Rough figures, taken from calculations and perturbed at random

approximate HSE06 predicts that W on In's site next to interstitial F in InGaZnO4 (P2/m) (an ordered alloy) (remark: F_i can rearrange into a lower defect) has a binding energy of the complex for neutral pair from neutral constituents (positive means attraction) of 2.75 eV.

approximate HSE06 gives a Zr substitutional on Sc adjacent to a Mg substitutional on Sc in bixbyite Sc₂O₃ a binding energy of the complex for Mg_{Sc}′ + Zr_{Sc}′ -> (Mg_{Sc}–Zr_{Sc})′′ (positive means attraction) of -0.1 eV.

approximate HSE06 gives a Sn substitutional on In adjacent to a Cd substitutional on In in InP a binding energy of the complex for neutral pair from neutral constituents (positive means attraction) of 1.42 eV.

approximate HSE06 gives Sc on Hf's site next to Si on Hf's site in HfO2 (Pca21) a binding energy of the complex for Sc_{Hf}′ + Si_{Hf}′ -> (Sc_{Hf}–Si_{Hf})′′ (positive means attraction) of 0.06 eV.

approximate HSE06 predicts that an interstitial H atom adjacent to a Cl substitutional on O in sapphire (Al₂O₃) (remark: the host may rearrange around Cl_O(-1)) has a binding energy of the complex for n-type limit, E_F = E_c (positive means attraction) of 0.23 eV.

approximate HSE06 predicts that a Li substitutional on Al adjacent to a Hf substitutional on Al in AlN has a binding energy of the complex for neutral pair from neutral constituents (positive means attraction) of 4.75 eV.

approximate HSE06 predicts that a Ge substitutional on Si adjacent to a C substitutional on Si in β-Si₃N₄ (P6₃/m, #176) has a binding energy of the complex for p-type limit, E_F = E_v (positive means attraction) of 0.43 eV.

approximate HSE06 predicts that a N substitutional on O adjacent to an In substitutional on Sn in tetragonal SnO has a binding energy of the complex for In_{Sn}′ + N_{O}′ + h⁺ -> (In_{Sn}–N_{O})′ (positive means attraction) of 0.11 eV.

approximate HSE06 gives an O vacancy defect adjacent to a W substitutional on Hf in ordered Hf₀.₅Zr₀.₅O₂ (Pc, #7) (alloy with ordered site occupancy) (remark: some electrons of W_Hf–v_O(-4) may be the host's own; some electrons of W_Hf(-3) may be the host's own) a binding energy of the complex for W_{Hf}′′′ + v_{O}′ -> (W_{Hf}–v_{O})′′′′ (positive means attraction) of 1.28 eV.

approximate HSE06 gives an interstitial H atom adjacent to an Y substitutional on Ge in quartz-type GeO₂ (remark: the host may rearrange around Y_Ge–H_i(+2); Y_Ge can rearrange into a lower defect; the host may rearrange around Y_Ge(+1)) a binding energy of the complex for Y_{Ge}• + Hᵢ• -> (Y_{Ge}–Hᵢ)•• (positive means attraction) of 1.17 eV.

approximate HSE06 gives a Zr substitutional on La adjacent to an Al substitutional on La in A-type La₂O₃ a binding energy of the complex for Al_{La}× + Zr_{La}′ -> (Al_{La}–Zr_{La})′ (positive means attraction) of 0.76 eV.

approximate HSE06 predicts that a Zn substitutional on Ga adjacent to a Si substitutional on Ga in GaAs has a binding energy of the complex for neutral pair from neutral constituents (positive means attraction) of 1.67 eV.

approximate HSE06 predicts that Ge at a substitutional site adjacent to Ge at a substitutional site in Si has a binding energy of the complex for n-type limit, E_F = E_c (positive means attraction) of 0.18 eV.

approximate HSE06 predicts that Cd on Ga's site next to P on N's site in wurtzite GaN (P63mc) (remark: Cd_Ga–P_N(+5) can rearrange into a lower defect; Cd_Ga–P_N(+5) may not be converged; Cd_Ga–P_N can rearrange into a lower defect) has a binding energy of the complex for Cd_{Ga}• + P_{N}• + 3 h⁺ -> (Cd_{Ga}–P_{N})••••• (positive means attraction) of 2.99 eV.

approximate HSE06 gives an Al vacancy defect adjacent to a F substitutional on O in rhombohedral LaAlO₃ a binding energy of the complex for E_F = E_v + E_g/2 (positive means attraction) of 1.24 eV.

approximate HSE06 gives O on As's site next to Te on As's site in zinc-blende AlAs (F-43m) (remark: the host may rearrange around O_As–Te_As(0)) a binding energy of the complex for n-type limit, E_F = E_c (positive means attraction) of 1.08 eV.

approximate HSE06 predicts that a Nb substitutional on Zr adjacent to a Mg substitutional on Zr in monoclinic ZrO₂ (P2₁/c, #14) (remark: the host may rearrange around Mg_Zr–Nb_Zr(+2); the host may rearrange around Mg_Zr(+1)) has a binding energy of the complex for Mg_{Zr}• + Nb_{Zr}• -> (Mg_{Zr}–Nb_{Zr})•• (positive means attraction) of 0.07 eV.

approximate HSE06 predicts that In on Ga's site next to Zn on Ga's site in β-Ga2O3 (C2/m) has a binding energy of the complex for In_{Ga}× + Zn_{Ga}• -> (In_{Ga}–Zn_{Ga})• (positive means attraction) of -0.66 eV.

approximate HSE06 predicts that an interstitial H atom adjacent to an interstitial H atom in C-type Y₂O₃ has a binding energy of the complex for Hᵢ• + Hᵢ• -> (Hᵢ–Hᵢ)•• (positive means attraction) of -0.4 eV.

approximate HSE06 predicts that Si on the Hf site adjacent to a P substitutional on Si in HfSiO₄ (I4₁/amd, #141) (remark: P_Si–Si_Hf(-5) can rearrange into a lower defect; P_Si–Si_Hf(-5) may not be converged; some electrons of P_Si(-3) may be the host's own) has a binding energy of the complex for P_{Si}′′′ + Si_{Hf}′′ -> (P_{Si}–Si_{Hf})′′′′′ (positive means attraction) of 1.65 eV.

approximate HSE06 predicts that a N vacancy defect adjacent to a Mg substitutional on B in h-BN has a binding energy of the complex for Mg_{B}× + v_{N}• -> (Mg_{B}–v_{N})• (positive means attraction) of 3.81 eV.

approximate HSE06 gives Ga on Sb's site next to Ga on Sb's site in zinc-blende GaSb (F-43m) a binding energy of the complex for n-type limit, E_F = E_c (positive means attraction) of -1.19 eV.

approximate HSE06 gives an interstitial F atom adjacent to a C substitutional on O in c-In₂O₃ (remark: C_O–F_i(+3) can rearrange into a lower defect; C_O–F_i(+3) may not be converged; the host may rearrange around C_O(+4); F_i can rearrange into a lower defect) a binding energy of the complex for C_{O}•••• + Fᵢ′ -> (C_{O}–Fᵢ)••• (positive means attraction) of 1.25 eV.

approximate HSE06 predicts that an interstitial H atom adjacent to a Nb substitutional on Ti in rutile TiO₂ (remark: sensitive to the host's soft mode) has a binding energy of the complex for neutral pair from neutral constituents (positive means attraction) of 0.21 eV.